Machine-learning estimates, not calculations

## Pt₃Si(11-1) (C2/m)/NdSF(001) (P4/nmm) interface
ML-predicted r2SCAN+rVV10 results
remark: this method failed a lab check: work of separation
work of separation: 1.31 J/m^2

## CaWO₄(101) (I4₁/a)/ZnRh₂O₄(111) (Fd-3m) interface
ML-predicted r2SCAN+rVV10 results
work of separation: 1.56 J/m^2

## YSi₂(10-10) (P6/mmm)/Mg₃Sb₂(0001) (P-3m1) interface
ML-predicted r2SCAN+rVV10 results
remark: this method failed a lab check: work of separation
work of separation: 0.96 J/m^2

## Fm-3m Au(100) on I-42m Cu2CdSnS4(001)
ML-predicted r2SCAN+rVV10 results
remark: this method failed a lab check: work of separation
work of separation: 0.92 J/m^2

## Sb₂Te(0001) (P-3m1)/Os(0001) (P6₃/mmc) interface
ML-predicted r2SCAN+rVV10 results
work of separation: 2.02 J/m^2

## InGaSb₂(100) (P-4m2) [zincblende (110)]/CuGaS₂(110) (I-42d) interface
ML-predicted r2SCAN+rVV10 results
work of separation: 0.52 J/m^2

## Cu₂CdGeTe₄(001) (I-42m)/Fe₃Al₂Si₃(001) (P-1) interface
ML-predicted r2SCAN+rVV10 results
work of separation: 2 J/m^2

## Cmcm ZrSi2(010) on P42/nmc ZrO2(101)
ML-predicted r2SCAN+rVV10 results
remark: this method failed a lab check: work of separation
work of separation: 1.62 J/m^2

## TiAl(101) deposited on B-ended TaB₂(0001)
ML-predicted r2SCAN+rVV10 results
remark: this method has passed no lab check, and failed one on pairs that react
work of separation: 4.16 J/m^2

## LiF(100) (Fm-3m)/Na₃OCl(100) (Pm-3m) interface
ML-predicted r2SCAN+rVV10 results
work of separation: 0.52 J/m^2

## P6/mmm NbAu2(11-20) on Cmc21 Bi2GeO5(100)
ML-predicted r2SCAN+rVV10 results
remark: this method failed a lab check: work of separation
work of separation: 1.76 J/m^2

## Pa-3 PdSb2(110) on Pm-3m PdCu3(110)
ML-predicted r2SCAN+rVV10 results
work of separation: 2.61 J/m^2

## I4/mmm MoSi2(001) on C2/m HgCdO2(11-1)
ML-predicted r2SCAN+rVV10 results
remark: this method failed a lab check: work of separation
work of separation: 2.28 J/m^2

## AgBr(100) (Fm-3m)/AgLaOS(102) (P4/nmm) interface
ML-predicted r2SCAN+rVV10 results
work of separation: 0.91 J/m^2

## Ce(001) deposited on TaN-ended ε-TaN-structured TaN(11−21)
ML-predicted r2SCAN+rVV10 results
remark: this method has passed no lab check, and failed one on pairs that react
work of separation: 3.24 J/m^2

## NbP(101) (I4₁md)/IrGe₄(10-11) (P3₁21) interface
ML-predicted r2SCAN+rVV10 results
work of separation: 2.54 J/m^2

## Ti₂AlC(0001) (P6₃/mmc)/HoRh(111) (Pm-3m) interface
ML-predicted r2SCAN+rVV10 results
work of separation: 3.89 J/m^2

## Sr(001) deposited on NiGe(111)
ML-predicted r2SCAN+rVV10 results
remark: this method has passed no lab check, and failed one on pairs that react
work of separation: 1.8 J/m^2

## Nb₂AlC(0001) (P6₃/mmc)/Na(110) (Im-3m) interface
ML-predicted r2SCAN+rVV10 results
work of separation: 1.46 J/m^2

## PdSb₂(111) (Pa-3)/WB₂(0001) (P6₃/mmc) interface
ML-predicted r2SCAN+rVV10 results
work of separation: 3.15 J/m^2

## Rh(001) deposited on B-ended MgB₂(10−14)
ML-predicted r2SCAN+rVV10 results
remark: this method has passed no lab check, and failed one on pairs that react
work of separation: 4.39 J/m^2

## ThN(111) (Fm-3m)/GeS(100) (Pnma) interface
ML-predicted r2SCAN+rVV10 results
remark: this method failed a lab check: work of separation
work of separation: 2.29 J/m^2

## R-3m NaInS2(10-14) on Pnma LaScO3(100)
ML-predicted r2SCAN+rVV10 results
work of separation: 0.88 J/m^2

## Ag₃AsS₄(110) (Pmn2₁)/Ca₂SiO₄(100) (Pnma) interface
ML-predicted r2SCAN+rVV10 results
work of separation: 0.68 J/m^2

## P6/mmm SrAg5(11-21) on P63/mmc Ti2GaC(0001)
ML-predicted r2SCAN+rVV10 results
work of separation: 2.82 J/m^2

## TaB(111) (Cmcm)/NdSb(100) (Fm-3m) interface
ML-predicted r2SCAN+rVV10 results
work of separation: 2.11 J/m^2

## W(110) (Im-3m)/ZrTe(10-10) (P-6m2) interface
ML-predicted r2SCAN+rVV10 results
work of separation: 1.91 J/m^2

## Pt(100) (Fm-3m)/ZrO₂(110) (Fm-3m) interface
ML-predicted r2SCAN+rVV10 results
remark: this method failed a lab check: work of separation
work of separation: 1.54 J/m^2

## CoAl(110) (Pm-3m)/MoP(10-10) (P-6m2) interface
ML-predicted r2SCAN+rVV10 results
work of separation: 3.13 J/m^2

## Pm-3m BaMoO3(110) on Pnma Sb2Se3(101)
ML-predicted r2SCAN+rVV10 results
remark: this method failed a lab check: work of separation
work of separation: 0.68 J/m^2

## YSi₂(11-20) (P6/mmm)/RbNdO₂(10-14) (R-3m) interface
ML-predicted r2SCAN+rVV10 results
remark: this method failed a lab check: work of separation
work of separation: 0.82 J/m^2

## Nb₂C(100) (Pnma)/BaI₂(001) (Pnma) interface
ML-predicted r2SCAN+rVV10 results
remark: this method failed a lab check: work of separation
work of separation: 1 J/m^2